1. orthorhombic Cu2S8Si2Sr2Zn (Pca21): ML-HSE06 electronic dielectric constant 5.07